Estimated by a model fitted to DFT

compound  space group  case  functional  remark  result
monoclinic HfO$_2$  P2$_1$/c  ($\mathrm{W_{Hf}}$ + $\mathrm{Hf_{i}}$) complex  ML-estimated HSE06 hybrid DFT  -  binding energy of the complex (neutral pair from neutral constituents, energy cost of separating the pair) 2.14 eV
4H-SiC  P63mc  Ga on Si's site next to Ge on C's site  estimated HSE06 hybrid DFT  shallow levels aren't counted  (+/0) donor level below the conduction band 2.84 eV